Pt2Al3 (No. 164)
functional: ML-r²SCAN
elastic constant C44: 83 GPa

Zr4AgSi (No. 97)
functional: ML-r²SCAN
elastic constant C44: 50 GPa

HfAg2Au3 (P6/mmm)
functional: ML-r²SCAN
elastic constant C44: 36 GPa

Sr6FeRu3O14 (No. 99)
functional: ML-r2SCAN+U
elastic constant C44: 75 GPa

Ta5Mo4Au (P4/mmm)
functional: ML-r²SCAN
elastic constant C44: 54 GPa

KLi8AlH3C3O6 (P-1)
functional: ML-r2SCAN+rVV10
elastic constant C44: 23 GPa

CoRu5Al6 (Immm)
functional: ML-r²SCAN
elastic constant C44: 129 GPa

Ca2Pd4ZnS3 (No. 11)
functional: ML-r²SCAN
elastic constant C44: 25 GPa

uranium(VI) oxide (UO3) (No. 7)
functional: ML-r2SCAN+rVV10
elastic constant C44: 42 GPa

TbIn6Ga4 (No. 187)
functional: ML-r²SCAN
elastic constant C44: 12 GPa

MnSn4Te5 (No. 79)
functional: ML-r2SCAN+rVV10
elastic constant C44: 18 GPa

full-Heusler Ba2AuSb
functional: ML-r2SCAN+rVV10
elastic constant C44: 16 GPa

Ca6Zn17InGa3 (I4/mmm)
functional: ML-r²SCAN
elastic constant C44: 33 GPa

BaAg2BTe4 (No. 121)
functional: ML-r²SCAN
elastic constant C44: 16 GPa

CaLa3In6Ag10 (No. 12)
functional: ML-r²SCAN
elastic constant C44: 27 GPa

Ta3Co2RuPt2 (Pm)
functional: ML-r²SCAN
elastic constant C44: 115 GPa

CaNb4Ag5 (No. 123)
functional: ML-r²SCAN
elastic constant C44: 48 GPa

La4S2Cl5 (No. 71)
functional: ML-r2SCAN+rVV10
elastic constant C44: 10 GPa

LaMgScS4 (No. 74)
functional: ML-r²SCAN
elastic constant C44: 29 GPa

Zr4InAl (C2/m)
functional: ML-r²SCAN
elastic constant C44: 77 GPa

KPd2Se3 (P-3m1)
functional: ML-r²SCAN
elastic constant C44: 10 GPa

Ba5PbS6 (No. 12)
functional: ML-r2SCAN+rVV10
elastic constant C44: 33 GPa

Cu4Bi2O (I4mm)
functional: ML-r2SCAN+rVV10
elastic constant C44: 15 GPa

Eu6Ta4NiIO21 (P1)
functional: ML-r2SCAN+U
elastic constant C44: 68 GPa